Estimates for ideal, clean interfaces

| Compound | Functional | Remark | Interface separation energy [J/m^2] |
|---|---|---|---|
| CsCl-type TbMg(100)/cubic CsPbCl3(110) interface | ML-estimated r2SCAN+rVV10 | this method failed a lab check: work of separation | 2.13 |